To the reader: each result here is what a machine-learned model estimates the named functional would give, not a calculation or measurement. Some random noise has been added.

Question: For a vacant gallium site paired with tellurium incorporated on the antimony sublattice in GaSb, what is the association energy (neutral defects, isolated defects minus complex) in ML-predicted HSE06? Answer: 0.9 eV.
The complex binding energy for neutral pair from neutral constituents (> 0 is attractive) obtained with ML-predicted HSE06 for In_Al-Cr_i in rhombohedral AlLaO3 is 0.4 eV.
In the case of Fe_i–Ni_i in sinoite (Si2N2O), the pairing energy (neutral defects, isolated defects minus complex) from ML-predicted HSE06 is about 1.9 eV.
For an interstitial sulfur atom adjacent to carbon at the boron position in h-BN, ML-predicted HSE06 gives the binding energy (positive if they attract) (between neutral defects) as 3.84 eV.
Evaluating the binding energy E_b (isolated defects minus complex) for neutral pair from neutral constituents for a defect pair of a substitutional nitrogen impurity at the oxygen site and a substitutional nitrogen impurity at the oxygen site (N(O)–N(O)) in θ-Al2O3 (C2/m, no. 12) with ML-predicted HSE06 gives 0.2 eV.
For Pd replacing Zn next to vanadium in an interstitial position in B4 zinc oxide, the ML-predicted HSE06 binding energy (positive if they attract) (between neutral defects) is 4.2 eV.
The value we adopt for the ML-predicted HSE06 association energy (positive if bound) for neutral defects of Sb on Sn's site next to interstitial Co in alpha-SnO (P4/nmm) is 0.1 eV.
[ML-predicted HSE06] The binding energy (positive if they attract) (between neutral defects) for Ge on Ga's site next to Mn on Ga's site in zinc-blende GaSb (F-43m) is 0.4 eV.
We report the ML-predicted HSE06 binding energy (positive if they attract) (between neutral defects) for a bismuth–molybdenum defect pair (Bi$_{O}$–Mo$_{i}$) in zirconium silicate (No. 141) as 4.1 eV.
Within the ML-predicted HSE06 approximation, the E_b (neutral defects, positive if bound) for the ruthenium-cobalt pair (RuSi–CoSi) in HfSiO4 (I4_1/amd, no. 141) takes the value 0.9 eV.
Next is C at an interstitial site complexed with H replacing F in fluorite CaF2, where ML-predicted HSE06 puts the Eb (energy released on pairing) for neutral pair from neutral constituents at about 2.63 eV.
The entry for a defect pair of a Ti interstitial and a F interstitial in zinc-blende gallium arsenide (No. 216) records the ML-predicted HSE06 pairing energy for neutral pair from neutral constituents (energy cost of separating the pair) as 2.3 eV.
With the ML-predicted HSE06 functional, the binding energy (positive if they attract) (between neutral defects) for Re on Zn's site next to interstitial Pt in zinc-blende ZnSe (F-43m) works out to 1.4 eV.
For the complex formed by an Au-on-In substitution and an In vacancy in CuAu-I ordered InGaAs2 (ordered alloy), the complex binding energy for neutral defects (positive means attraction) expected from ML-predicted HSE06 is 0.2 eV.
Q: What is the ML-predicted HSE06 E$_b$ for neutral defects (positive = bound) for a Bi dopant on an O site paired with a Zn dopant on an Al site in alpha-aluminum(III) oxide? A: about 2.6 eV.
